Estimated by a model fitted to DFT

{"formula": "NaCl(100)/Rb2Se3(010) interface", "xc": "ML-estimated r2SCAN+rVV10", "ideal work of separation [J m⁻²]": 0.28}
{"formula": "Ho(10-10)/IrGe(101) interface", "xc": "ML-estimated r2SCAN+rVV10", "ideal work of separation [J m⁻²]": 3.87}
{"formula": "PdCu3(100)/CuAu(001) interface", "xc": "ML-estimated r2SCAN+rVV10", "ideal work of separation [J m⁻²]": 3.52}
{"formula": "Fm-3m DyH2(110) on P21/c NdS2(100)", "xc": "ML-estimated r2SCAN+rVV10", "remark": "this method failed a lab check: work of separation", "ideal work of separation [J m⁻²]": 1.15}
{"formula": "Im-3m Cs(110) on Fm-3m LiI(100)", "xc": "ML-estimated r2SCAN+rVV10", "remark": "this method failed a lab check: work of separation", "ideal work of separation [J m⁻²]": 0.38}
{"formula": "F-43m LiZnN(100) on P63mc CdS(11-20)", "xc": "ML-estimated r2SCAN+rVV10", "ideal work of separation [J m⁻²]": 0.67}
{"formula": "Ti8C5(01-12)/α-W(100) interface", "xc": "ML-estimated r2SCAN+rVV10", "ideal work of separation [J m⁻²]": 6.39}
{"formula": "P63/mmc V2GaC(0001) on C2/m NbAs2(10-1)", "xc": "ML-estimated r2SCAN+rVV10", "ideal work of separation [J m⁻²]": 3.35}
{"formula": "Sb2S3(101)/SrWO4(001) interface", "xc": "ML-estimated r2SCAN+rVV10", "ideal work of separation [J m⁻²]": 0.27}
{"formula": "Pt3Ge(101)/Hf(10-11) interface", "xc": "ML-estimated r2SCAN+rVV10", "ideal work of separation [J m⁻²]": 5.03}
{"formula": "Ta(110)/TeO3(01-12) interface", "xc": "ML-estimated r2SCAN+rVV10", "remark": "this method failed a lab check: work of separation", "ideal work of separation [J m⁻²]": 8.51}
{"formula": "LaRh2(111)/Ti5Se4(100) interface", "xc": "ML-estimated r2SCAN+rVV10", "ideal work of separation [J m⁻²]": 1.82}